# Machine-learning estimates for materials that may not exist

* La1 Sn4 Ta1 (I4/mcm): ML-r²SCAN estimated band gap 0.00 eV
* Bi2 Ca7 S10 (P1), S self-interstitial: ML-r2SCAN+rVV10 with HSE06 band edges (remark: further charges may be stable) ε(+/0) − E_v 0.28 eV
* H6 Ir1 K2 Na1 (Fm-3m): ML-r²SCAN (remark: without LO-TO splitting) highest phonon wavenumber at q = 0 (without LO–TO splitting) 1968 cm^-1
* Mo(110)/MoB2(01−12) (rhombohedral MoB2 structure) interface: ML-r2SCAN+rVV10 (remark: this method failed a lab check) ideal work of separation (W_sep) 4.48 J/m2
* S1 Sb3 Te2 (P-3m1), neutral missing Te atom, Te-rich chemical potentials: ML-r2SCAN+rVV10 formation energy E_f 1.45 eV
* amorphous Si93La7 oxynitride with 43% N: ML-r2SCAN+rVV10 (remark: a learned potential made the glass) tensile modulus 136 GPa
* AlP/Al0.375Ga0.625As0.375Sb0.625 heterostructure, strained to InP (110): ML-HSE06 + spin-orbit coupling (remark: this method failed a lab check) valence band offset E_v(AlP) − E_v(Al0.375Ga0.625As0.375Sb0.625) -1.09 eV
* Ba6 Fe4 Hg1 O21 Ti4 (P-1): ML-r2SCAN+U shear modulus G 57 GPa
* I41/amd TiO2(112) on R-3m Bi2Te2Se(0001): ML-r2SCAN+rVV10 with HSE06 band edges valence band offset E_v(TiO2) − E_v(Bi2Te2Se) -3.16 eV
* 29B2O3–42.6CaO–28.4SiO2 glass (mol%): ML-r2SCAN+rVV10 (remark: a learned potential made the glass) tensile modulus 60 GPa
* MoSi (Imm2), (010) surface: ML-r²SCAN workfunction 4.51 eV
* B/Zn0.25Cd0.1875Mg0.5625S heterostructure, strained to GaAs (001): ML-HSE06 + spin-orbit coupling (remark: this method failed a lab check) valence band offset E_v(B) − E_v(Zn0.25Cd0.1875Mg0.5625S) 1.53 eV
* O8 Te1 Zr3 (Pc): ML-r²SCAN CBM effective mass 1.77 m_0
* VTe (P63/mmc): ML-r²SCAN α_V/3 at 300 K 11.6 ppm/°C
* Cs2 Pd1 Te2 (P2_1/c): ML-r2SCAN+rVV10 mean κ_lat at 300 K with no phonon–isotope scattering (r2SCAN phonon BTE) 0.67 W m⁻¹ K⁻¹
* Ga1 Ge1 La1 Sr1 (Amm2): ML-r²SCAN formation energy -0.74 eV/atom